Calculated results with some random noise added

## alpha-quartz SiO2 (P3221), Hf on Si's site next to interstitial O
approximate HSE06 results
pairing energy for Hf_Si[0] + O_i[+] + h⁺ ⇌ (Hf_Si–O_i)[2+] (positive = bound): 2.1 eV

## alpha-GaN, pair made of a C substitutional on Ga and a Sn substitutional on Ga (CGa–SnGa)
approximate HSE06 results
pairing energy for n-type limit, EF = Ec (positive = bound): 1.73 eV

## c-Si, pair made of a substitutional C atom and N in an interstitial position (C_Si–N_i)
approximate HSE06 results
pairing energy for EF = Ev + Eg/2 (positive = bound): 0.94 eV

## ZrSiO4 (I41/amd), Y on Zr's site next to Y on Zr's site
approximate HSE06 results
pairing energy for Fermi level at the host's own trapped electron's level (positive = bound): -0.22 eV

## wurtzite AlN (P63mc), vacancy of Al next to interstitial H
approximate HSE06 results
remark: v_Al can rearrange into a lower defect
pairing energy for neutral pair from neutral constituents (positive = bound): 5.8 eV

## monoclinic Ga2O3, pair made of a Ca substitutional on Ga and a Cl substitutional on O (CaGa–ClO)
approximate HSE06 results
pairing energy for neutral pair from neutral constituents (positive = bound): 4.06 eV

## cubic BN (#216), pair made of a S substitutional on N and a S substitutional on N (SN–SN)
approximate HSE06 results
pairing energy for n-type limit, EF = Ec (positive = bound): 0.44 eV

## 3C-GaP, pair made of a N substitutional on P and an O substitutional on P (NP–OP)
approximate HSE06 results
pairing energy for p-type limit, EF = Ev (positive = bound): 0.28 eV